Estimated by a model fitted to DFT

| formula | theory | remark | work of separation [J/m²] |
|---|---|---|---|
| C (111) (Fd$\bar{3}$m) deposited on YF$_3$ (010) (Pnma) | ML-estimated r²SCAN+rVV10 | - | 0.27 |
| Nb$_2$GaC (0001) (P6$_3$/mmc) deposited on Sc$_5$Si$_3$ (0001) (P6$_3$/mcm) | ML-estimated r²SCAN+rVV10 | - | 4.22 |
| Sr (001) bonded to VB (111) | ML-estimated r²SCAN+rVV10 | this method has passed no lab check, and failed one on pairs that react | 2.01 |
| Ta$_5$Si$_3$ (211) (I4/mcm) deposited on Mo (110) (Im$\bar{3}$m) | ML-estimated r²SCAN+rVV10 | - | 4.87 |
| RuO$_2$ (110) (P4$_2$/mnm) deposited on In$_4$Te$_3$ (010) (Pnnm) | ML-estimated r²SCAN+rVV10 | this method failed a lab check: work of separation | 0.65 |
| Co$_2$FeAl (110) (Fm$\bar{3}$m) deposited on Li$_2$AgSb (110) (F$\bar{4}$3m) | ML-estimated r²SCAN+rVV10 | this method failed a lab check: work of separation | 2.07 |
| VIr$_3$ (111) (Pm$\bar{3}$m) deposited on MgF$_2$ (101) (P4$_2$/mnm) | ML-estimated r²SCAN+rVV10 | this method failed a lab check: work of separation | 1.08 |
| WC (10$\bar{1}$0) (P$\bar{6}$m2) deposited on YGe (001) (Cmcm) | ML-estimated r²SCAN+rVV10 | - | 2.73 |
| WC (10$\bar{1}$0) (P$\bar{6}$m2) deposited on GaSb (111)B (F$\bar{4}$3m) | ML-estimated r²SCAN+rVV10 | this method failed a lab check: work of separation | 1.65 |
| Pm-3m VRh3(100) on Pm-3m K3AuO(100) | ML-estimated r²SCAN+rVV10 | this method failed a lab check: work of separation | 1.22 |
| MoO$_2$ (100) (P4$_2$/mnm) deposited on DyH$_2$ (111) (Fm$\bar{3}$m) | ML-estimated r²SCAN+rVV10 | - | 2.61 |
| Ag (100) (Fm$\bar{3}$m) deposited on TaS$_2$ (0001) (P6$_3$/mmc) | ML-estimated r²SCAN+rVV10 | - | 1.38 |
| GeS$_2$ (001) (P2$_1$/c) deposited on Na$_2$O (111) (Fm$\bar{3}$m) | ML-estimated r²SCAN+rVV10 | - | 0.38 |
| Sc$_3$InN (110) (Pm$\bar{3}$m) deposited on SmRh (111) (Pm$\bar{3}$m) | ML-estimated r²SCAN+rVV10 | - | 2.93 |
| Fm-3m Th(100) on P42/mnm SnO2(100) | ML-estimated r²SCAN+rVV10 | this method failed a lab check: work of separation | 4.96 |
| IrSi (010) (Pnma) deposited on ThIr$_5$ (10$\bar{1}$0) (P6/mmm) | ML-estimated r²SCAN+rVV10 | - | 3.85 |
| TbHg (111) (Pm$\bar{3}$m) deposited on Al (100) (Fm$\bar{3}$m) | ML-estimated r²SCAN+rVV10 | - | 2.15 |
| TiW (111) (Fd$\bar{3}$m) [bcc (111)] deposited on PrH$_2$ (110) (Fm$\bar{3}$m) | ML-estimated r²SCAN+rVV10 | - | 2.47 |
| Pm-3m ThRh3(110) on Fm-3m Pt(111) | ML-estimated r²SCAN+rVV10 | - | 4.18 |
| InTe (111) (Fm$\bar{3}$m) deposited on Ba$_2$ZrS$_4$ (101) (I4/mmm) | ML-estimated r²SCAN+rVV10 | this method failed a lab check: work of separation | 0.5 |
| Pm-3m NbIr3(110) on Fm-3m Li2Te(111) | ML-estimated r²SCAN+rVV10 | this method failed a lab check: work of separation | 2.07 |
| KZnF$_3$ (110) (Pm$\bar{3}$m) deposited on K$_2$HgO$_2$ (001) (I4/mmm) | ML-estimated r²SCAN+rVV10 | - | 0.32 |
| Hf$_5$Ge$_3$ (10$\bar{1}$0) (P6$_3$/mcm) deposited on NbN (100) (Fm$\bar{3}$m) | ML-estimated r²SCAN+rVV10 | - | 3.36 |
| Fd-3m PrPt2(100) on P63/mmc AuSn(10-10) | ML-estimated r²SCAN+rVV10 | - | 2.42 |
| V$_2$C (111) (Pbcn) deposited on NbTe$_4$ (100) (P4/mcc) | ML-estimated r²SCAN+rVV10 | - | 2.34 |
| Fm-3m Ni(111) on Pn-3m Cu2O(110) | ML-estimated r²SCAN+rVV10 | this method failed a lab check: work of separation | 2.31 |
| PtCoO$_2$ (0001) (R$\bar{3}$m) deposited on CuS$_2$ (110) (Pa$\bar{3}$) | ML-estimated r²SCAN+rVV10 | - | 3.52 |
| CuAlS$_2$ (110) (I$\bar{4}$2d) deposited on KHoS$_2$ (10$\bar{1}$1) (R$\bar{3}$m) | ML-estimated r²SCAN+rVV10 | - | 0.48 |
| PtGeSe (010) (Pca2$_1$) deposited on Si (100) (Fd$\bar{3}$m) | ML-estimated r²SCAN+rVV10 | - | 1.69 |
| SnSe$_2$ (0001) (P$\bar{3}$m1) deposited on Bi$_2$Ti$_4$O$_{11}$ (201) (C2/c) | ML-estimated r²SCAN+rVV10 | - | 0.22 |
| CaSe (100) (Fm$\bar{3}$m) deposited on Na$_2$PtO$_2$ (010) (Immm) | ML-estimated r²SCAN+rVV10 | - | 0.68 |
| Sr (111) bonded to Ni$_2$B (112) | ML-estimated r²SCAN+rVV10 | this method has passed no lab check, and failed one on pairs that react | 2.64 |